# A fitted model's guesses for materials that may not exist (not calculations)

Mg3Cd4S7 in P63, #173
functional: ML-r2SCAN
enthalpy of formation: -1.15 eV/atom